Estimates, from a fitted model

Columns: ML-estimated static dielectric constant; ML-estimated Debye temperature θ_D [K]; ML-estimated band gap [eV]; ML-estimated linear thermal expansion coefficient [10⁻⁶/K]; ML-estimated high-frequency dielectric constant
PbGeMnO6: 21.2 442 1.91 6.0 6.0
NaFeS2O8: 8.5 436 2.55 13.8 3.00
Ba1.98Ni0.02YTaCe0.018O6.036: 31.7 453 4.05 7.0 4.26
hexagonal BaRuGe3O9 (P-6c2): 9.1 382 2.60 4.8 3.36
NdCsP2O7: 8.4 314 6.66 16.0 2.68
LiBH4Se4: 5.5 176 3.21 25.1 3.77
Al0.89In0.11N: 9.8 809 4.88 4.3 4.36
CrCl (F-43m): 7.8 222 2.08 17.5 5.1